Estimates, from a fitted model

compound | ML-estimated atomic volume [Å³]
RbCoBr3: 29.5
RbB2Ag4S10Bi3: 22.2
BaSmCrCuO5: 12.79
Ba2Sb2CuO8: 15.24
Dy3TlGeS7: 22.1
EuOs2: 18.56
Se0.3Te0.7 (P3221): 31.2
Ag7Ta3PbS12: 23.2